crystal  symmetry  case  method  remark  valence band maximum below the vacuum level [eV]
LuBi3O6  Ia-3  (111) surface  ML-r²SCAN  -  5.00
Ba4SbI5  No. 12  (100) slab  ML-r²SCAN  -  4.15
Cs8Rb8LiCu7As7P  No. 31  (010) slab  ML-r²SCAN+rVV10  -  1.50
MnAs4F12  No. 217  (110) slab  ML-r²SCAN+rVV10  -  7.13
SnPb5SO11  No. 1  (11-1) slab  ML-r²SCAN  -  5.61
Ta2MgO5  C2/c  (10-1) surface  ML-r²SCAN  -  3.93
Rb2ZrAs2  P-4m2  (001) surface  ML-r²SCAN+rVV10  -  1.88
ZnCoO3  No. 15  (001) slab  ML-r²SCAN+U+rVV10  -  6.47
LiCuAl2S4  Cmc21  (130) surface  ML-r²SCAN+rVV10  -  5.21
RbPbYCl6  No. 163  (10-12) slab  ML-r²SCAN+rVV10  -  7.12
Er3GaS6  No. 36  (110) slab  ML-r²SCAN  4f levels left out  5.81
AgPbSF  No. 51  (011) slab  ML-r²SCAN  -  4.91